Task: estimate the ML-r2SCAN result for RuAuCu6 (P-6m2, no. 187).
Answer: bulk modulus B 175 GPa